Ti8CuSb2 in C2/m was studied in ML-r2SCAN, where its predicted band gap equals 0.0 eV. Within ML-r2SCAN, tetragonal CoMoSb in I-4 is found to have an electronic permittivity of 28. a film of AuSn(10-11) on Mg3Sb2(10-11) was studied in ML-r2SCAN+rVV10 with HSE06 band edges (remark: this method failed a lab check), where its electron barrier equals 0.3 eV. Within ML-r2SCAN, tetragonal BaLi2GeS4 in I-42m is found to have a hole mass of 1.1 m_e. Within ML-r2SCAN, amorphous 45Ta2O5-38.5Al2O3-16.5SiO2 (mol%) (remark: a learned potential made the glass) is found to have a formation energy of -3.0 eV/atom. Within ML-r2SCAN, amorphous 89.4Ta2O5-7.7HfO2-2.9Al2O3 (mol%) (remark: a learned potential made the glass) is found to have a static dielectric constant of 18. orthorhombic Mg2Ni2Y3 in Immm was studied in ML-r2SCAN, where its energy of formation equals -0.2 eV/atom. rhombohedral SrHo2O7B2 in R32 was studied in ML-r2SCAN, where its electronic permittivity by r2SCAN equals 3.0. Within ML-r2SCAN+rVV10, TaNbSn2O8 in I212121 is found to have a hole mass of 2.4 m_e. Within ML-r2SCAN, hexagonal Zn5Mn6 in P6_3/mmc is found to have a shear modulus of 51 GPa. Within ML-r2SCAN with HSE06 band edges, titanium incorporated on the aluminum sublattice (Ti_Al) in rhombohedral Al2O3 in R-3c (remark: further charges may be stable) is found to have a transition level above valence band (+1/0) of 4.3 eV. triclinic Pt5Sr5O13 in P-1 was studied in ML-PBEsol+U, where its electronic permittivity equals 7.2. Cs migration by the vacancy mechanism in Cs2Cu(BrO3)4 in P21/c (charge: 1, path: the easiest) was studied in ML-r2SCAN on a learned potential's paths, where its migration barrier equals 0.7 eV. monoclinic Pa2CoS6 in P2_1/c was studied in ML-HSE06, where its predicted band gap equals 0.9 eV. amorphous 68TiO2-21SiO2-11MgO (mol%) was studied in an ML model of a learned potential, where its density equals 3.7 g/cm³. CaTiO3 in Cmcm was studied in ML-r2SCAN, where its hole mass equals 1.8 m_e.